compound	symmetry	method	estimated band gap [eV]
Ga-Fe-Ir-Rh compound Ga7Fe2Ir7Rh4	#2	ML-HSE06	0.00
Pt2GeO6	#58	ML-HSE06	2.27
CsMgBi	P4/nmm	ML-G0W0 with spin-orbit coupling	1.04
MnPb2SbO6	#2	ML-HSE06	2.33
copper silver fluoride Cu3Ag3F16	#140	ML-DD-RSH-CAM with spin-orbit coupling	3.39
Rb2Al2Si3S10	P1	ML-HSE06	4.35
potassium sodium gallium antimonide K2NaGaSb2	#72	ML-HSE06	1.19
MnLa2O2Se2	#12	ML-HSE06	2.84
FeSrBa4Sb2O12	#42	ML-HSE06	1.80
VSiO3	Cmcm	ML-HSE06	3.62
lanthanum palladium vanadium oxide LaPd2VO6	#62	ML-HSE06	2.30
calcium aluminum rhodium oxide CaAlRhO4	#62	ML-HSE06	3.43
CaYCoSbO6	P1	ML-HSE06	3.90
Cd6Ge3Te4O8	#1	ML-HSE06+D3	1.39
SnBI4Br	#12	ML-HSE06	2.95
Mn2Sr2OSe2F2	#139	ML-GW (G0W0@r²SCAN)	2.72
silver scandium selenide AgScSe2	#166	ML-HSE06	1.72
Ni3MgSeCuO9	#164	ML-HSE06	0.00
Ba2PdP3	P4/mmm	ML-HSE06	0.00
IrAs9S3	#9	ML-HSE06	1.49
calcium sulfate	#160	ML-DD-r²SCANH	10.18
yttrium bismuth iridium oxide Y4Bi6Ir10O35	#99	ML-HSE06	0.07
RbNaTa2O6	Amm2	ML-HSE06	3.64
Ba4Sr8NbAlO16	P-1	ML-HSE06	4.34
calcium tin arsenide Ca6Sn5As12	#217	ML-HSE06	1.03
ScBa6RhTe4S6	#2	ML-HSE06	0.98
sodium thallium tin chloride Na3Tl3SnCl8	#9	ML-HSE06	3.67
thallium strontium aluminum fluoride TlSrAlF6	#149	ML-HSE06	6.31
scandium tantalum niobium oxide Sc15Ta2Nb3O35	#2	ML-GW (G0W0@r²SCAN)	5.12
MnGaP2O8	#18	ML-HSE06	2.98
francium thallium indium antimonide Fr2TlInSb2	#2	ML-HSE06	0.83
CuZnBeRb2O4	#164	ML-HSE06	2.81